Machine-learning estimates, not calculations

* cubic Y2O3 (Ia-3), titanium on the yttrium site next to an yttrium interstitial: surrogate HSE06 energy lowering upon pairing, Ti_Y(-1) + Y_i(+1) → Ti_Y–Y_i(0) 1.6 eV
* wurtzite GaN, single Al atom replacing Ga adjacent to the Se_N substitutional defect: ML-predicted HSE06 pair binding energy for a Fermi level at the valence band's top -0.09 eV
* alpha-Al2O3 (R-3c), Nb occupying one Al site immediately neighbouring Si occupying one Al site: ML-estimated HSE06 Fermi-level-dependent binding energy at mid-gap -0.28 eV
* silicon, extra, interstitial Cl atom beside an Au_Si substitution: ML-HSE06 defect-pair binding energy for Au_Si(-1) + Cl_i(+1) → Au_Si–Cl_i(0) 1.25 eV
* 4H-SiC, empty Si lattice site paired with the Si-on-C substitution at nearest-neighbour distance: ML-predicted HSE06 complex binding energy, Si_C(0) + v_Si(-1) → Si_C–v_Si(-1) 2.44 eV
* wurtzite AlN (P63mc), nearest-neighbor pair of a Ti_Al substitution and P at a N site: surrogate HSE06 binding energy associated with P_N(+2) + Ti_Al(+1) → P_N–Ti_Al(+3) -0.77 eV
* rutile SnO2, complex of Se on the O site and a vacant O site: surrogate HSE06 complex binding energy with E_F at the valence band's top -1.46 eV
* ferroelectric orthorhombic HfO2, nearest-neighbour configuration of a single Si atom replacing Hf and the Sc-on-Hf substitution: ML-estimated HSE06 pair binding energy (Sc_Hf(0) + Si_Hf(+1) → Sc_Hf–Si_Hf(+1)) 0.37 eV
* diamond, Be-on-C substitution next to F occupying one C site: ML-estimated HSE06 binding energy of the complex formed via Be_C(-2) + F_C(+1) → Be_C–F_C(-1) 6.05 eV
* germanium, gallium on the germanium site next to oxygen on the germanium site: surrogate HSE06 binding energy (positive if they attract) (Ga_Ge(-1) + O_Ge(0) → Ga_Ge–O_Ge(-1)) 0.73 eV
* β-Ga2O3 (C2/m), Na at an interstitial site with one Mo atom in place of a host Ga atom as its nearest neighbour: surrogate HSE06 stabilization energy of the pair in Mo_Ga(0) + Na_i(+1) → Mo_Ga–Na_i(+1) 0.09 eV
* wurtzite ZnO, Al_Zn substitutional defect in the first coordination shell of the As_O substitutional defect: ML-predicted HSE06 complex binding energy for total charge 0 0.71 eV
* monoclinic ZrO2, Cl_O-Mn_Zr complex: ML-HSE06 pair binding energy at total charge +1 0.68 eV
* zinc-blende GaAs (F-43m), P at a site normally held by Ga and one C atom in place of a host As atom side by side: ML-HSE06 binding energy with pair and constituents neutral 1.36 eV
* cubic ZnS, F atom at an interstitial site beside Sn replacing a Zn atom: ML-predicted HSE06 complex binding energy, Sn_Zn(+2) + F_i(-1) → Sn_Zn–F_i(+1) 1.18 eV
* In0.5Ga0.5As, with In and Ga in alternate (001) planes (the real alloy is mostly random), complex of Ba in place of one In atom and a C interstitial: ML-predicted HSE06 binding energy of the complex formed via Ba_In(-1) + C_i(+2) → Ba_In–C_i(+1) 1.06 eV
* bulk 2H-MoS2, Hf atom occupying a Mo site paired with a F atom at an interstitial site: ML-HSE06 binding energy (positive if they attract) (between neutral defects) 0.5 eV
* hafnon, HfSiO4, Sr_Si-H_i complex: ML-HSE06 binding energy associated with Sr_Si(-1) + H_i(+1) → Sr_Si–H_i(0) 1.37 eV
* bixbyite In2O3, nearest-neighbour configuration of the Ni_In substitutional defect and one Ta atom in place of a host In atom: ML-estimated HSE06 energy released by the reaction Ni_In(-1) + Ta_In(+2) → Ni_In–Ta_In(+1) 0.87 eV
* SiGe, ordered as zinc blende (the real alloy is random), Au_Ge-Ge_Si pair: ML-HSE06 reaction energy gain for Au_Ge(-1) + Ge_Si(0) → Au_Ge–Ge_Si(-1) 0.53 eV
* α-quartz SiO2, interstitial Cu next to interstitial N: surrogate HSE06 energy released by the reaction Cu_i(+1) + N_i(+1) → Cu_i–N_i(+2) -0.49 eV
* hexagonal La2O3, single C atom replacing La and one Be atom in an interstitial position on neighbouring sites: ML-HSE06 defect-pair binding energy for C_La(+2) + Be_i(+2) → C_La–Be_i(+4) 0.54 eV
* β-Si3N4, Fe_Si substitutional defect as a nearest neighbour of Mg substituting for Si: estimated HSE06 pair binding energy at total charge -4 -1.99 eV
* HfZrO4 (Pc), nearest-neighbor pair of Y replacing a Zr atom and Ca in place of one Zr atom, an ordered alloy: estimated HSE06 E_B (neutral) 0.6 eV
* crystalline InGaZnO4, with Ga and Zn ordered in rows, Be_i interstitial beside Zr substituting for Ga: ML-predicted HSE06 binding energy (positive if they attract) (Zr_Ga(+1) + Be_i(+2) → Zr_Ga–Be_i(+3)) -0.58 eV
* zinc-blende GaSb (F-43m), nearest-neighbor pair of a P_Ga substitution and C at a Ga site: ML-estimated HSE06 neutral binding energy 0.52 eV
* tetragonal SrTiO3, P on the Ti site next to Sr on the Ti site: ML-estimated HSE06 binding energy (positive if they attract) (P_Ti(+1) + Sr_Ti(0) → P_Ti–Sr_Ti(+1)) 0.54 eV